# Output of a DFT surrogate for possibly hypothetical materials

triclinic SrP3 (#2)
functional: ML-DFT (r2SCAN)
formation enthalpy: -0.78 eV atom⁻¹

monoclinic Tl2Li2ThTe4 (#12)
functional: ML-r2SCAN+rVV10
predicted VBM–CBM gap: 1.43 eV